formula  theory  work per unit area to rigidly separate the interface [J/m2]
monolayer HfS2 on Ca2N  ML-r²SCAN+rVV10  2.13
monolayer WSe2 on Ru(0001)  ML-r²SCAN+rVV10  1.30
Sb(0001)/monolayer PtSe2  ML-r²SCAN+rVV10  0.27
NbC(100)/monolayer ZrSe2  ML-r²SCAN+rVV10  0.95
Zn(10-10)/monolayer WSe2  ML-r²SCAN+rVV10  0.40
As(01-12)/monolayer phosphorene  ML-r²SCAN+rVV10  0.39
monolayer WSSe (S side down) on AuIn2(111)  ML-r²SCAN+rVV10  0.42
Cd(10-10)/monolayer h-BN  ML-r²SCAN+rVV10  0.31
PdTe2/monolayer MoSSe (Se side down)  ML-r²SCAN+rVV10  0.30
monolayer WSSe (Se side down) on Td-WTe2  ML-r²SCAN+rVV10  0.27
Td-MoTe2/monolayer SnS  ML-r²SCAN+rVV10  0.33
monolayer HfS2 on Au(110)  ML-r²SCAN+rVV10  0.72
TaN(100)/monolayer WSi2N4  ML-r²SCAN+rVV10  0.76
Td-WTe2/monolayer GaSe  ML-r²SCAN+rVV10  0.23
monolayer SnS2 on Ca2N  ML-r²SCAN+rVV10  2.87
CoSi2(111)/monolayer h-BN  ML-r²SCAN+rVV10  0.29
monolayer GeS on Bi(01-12)  ML-r²SCAN+rVV10  0.41
Sb(01-12)/monolayer HfS2  ML-r²SCAN+rVV10  0.34
CoSi2(111)/monolayer α-In2Se3 (octahedral In down)  ML-r²SCAN+rVV10  1.21
CoSi2(110)/monolayer WSe2  ML-r²SCAN+rVV10  0.51
monolayer BiOCl on Co(0001)  ML-r²SCAN+rVV10  0.46
HfSiS/monolayer PdS2  ML-r²SCAN+rVV10  0.29
monolayer PtS2 on Fe(110)  ML-r²SCAN+rVV10  2.03
Re(0001)/monolayer GaTe  ML-r²SCAN+rVV10  1.16